| crystal | symmetry | functional | zero-point vibrational energy (ZPVE) [meV per atom] |
|---|---|---|---|
| Cs$_2$MgH$_5$ | P4/mmm | ML-DFT-r2SCAN | 104 |
| Ti$_3$Ni$_4$Sb$_4$ | I$\bar{4}$2m | ML-DFT-r2SCAN | 36 |
| SrP | P-62m | ML-r²SCAN+rVV10 | 32 |
| Tm$_2$Ca$_2$O$_7$ | P2$_1$ | ML-r²SCAN+U | 60 |
| Ti$_3$V$_2$O$_8$ | P4$_2$/n | ML-DFT-r2SCAN | 70 |
| tetragonal Rb2HgGeO4 | I-4 | ML-DFT-r2SCAN | 49 |
| Ca$_6$V$_2$Ga$_3$Mo$_4$O$_{25}$ | P3m1 | ML-r²SCAN+U | 68 |
| Zr$_5$Mg$_3$O$_8$ | R$\bar{3}$m | ML-DFT-r2SCAN | 61 |